| crystal | symmetry | system | functional | lattice contribution to the thermal diffusivity [mm²/s] |
|---|---|---|---|---|
| MnPtMoO6 | P-31c | at 300 K | ML-r²SCAN+U | 2.09 |
| NbVCu6Se8 | F-43m | temperature: 300 K | ML-r²SCAN | 3.45 |
| Mo2Cd2TiP3N10 | P1 | temperature: 300 K | ML-r²SCAN | 3.87 |
| MgBa3Ge2 | Ibam | temperature: 300 K | ML-r²SCAN | 0.88 |
| NbCrO4 | P2/c | temperature: 300 K | ML-r²SCAN | 5.2 |
| LaCeP24Ru8 | P-1 | temperature: 300 K | ML-r²SCAN | 4.9 |
| PtMnTeO6 | P-31c | temperature: 300 K | ML-r²SCAN+U | 5.1 |
| SrB2Se4 | Cccm | temperature: 300 K | ML-r²SCAN | 3.11 |
| Zn2AlTa5Ba6O22 | P-3m1 | temperature: 300 K | ML-r²SCAN+U | 1.56 |
| ZnPtI6 | P-31c | at 300 K | ML-r²SCAN+rVV10 | 0.60 |
| Ra5Au2O8 | I4/mmm | at 300 K | ML-r²SCAN | 1.11 |
| ordered Mg0.8Zn0.2Te | P3m1 | temperature: 300 K | ML-r²SCAN+rVV10 | 6.6 |